Within ML-DFT (r2SCAN), monoclinic LaSO4Cl (P21/c) (temperature: 300) is found to have an isotropic average of the lattice thermal conductivity tensor at room temperature without isotopic disorder (phonon Boltzmann equation, r2SCAN meta-GGA) of 1.03 W m⁻¹ K⁻¹. Within ML-r2SCAN+U, rhombohedral BaCo2As2S8 (R-3) (at a temperature of 300 K) is found to have a lattice contribution to thermal conductivity in the isotopically pure limit of 1.28 W m⁻¹ K⁻¹. Sr2ZrO2S2 (I4/mmm) was studied in ML-DFT (r2SCAN), where its isotropic average of the lattice thermal conductivity tensor at room temperature without isotopic disorder (phonon Boltzmann equation, r2SCAN meta-GGA) equals 4.4 W m⁻¹ K⁻¹. Within ML-DFT (r2SCAN), monoclinic AuMgYO3 (C2/m) (at a temperature of 300 K) is found to have a lattice contribution to thermal conductivity in the isotopically pure limit of 7.1 W m⁻¹ K⁻¹. hexagonal Y6Sr2RaO12 (P-6) (at a temperature of 300 K) was studied in ML-DFT (r2SCAN), where its lattice contribution to thermal conductivity in the isotopically pure limit equals 3.4 W m⁻¹ K⁻¹. cubic Ag3VTe3Se (P-43m) (temperature: 300) was studied in ML-DFT (r2SCAN), where its isotropic average of the lattice thermal conductivity tensor at room temperature without isotopic disorder (phonon Boltzmann equation, r2SCAN meta-GGA) equals 1.39 W m⁻¹ K⁻¹. orthorhombic ZrAgRbS3 (Cmcm) (temperature: 300) was studied in ML-r2SCAN+rVV10, where its isotropic average of the lattice thermal conductivity tensor at room temperature without isotopic disorder (phonon Boltzmann equation, r2SCAN meta-GGA) equals 1.71 W m⁻¹ K⁻¹. monoclinic ordered Mg0.5Hg0.5O (C2/c) (at a temperature of 300 K) was studied in ML-DFT (r2SCAN), where its lattice contribution to thermal conductivity in the isotopically pure limit equals 10.6 W m⁻¹ K⁻¹.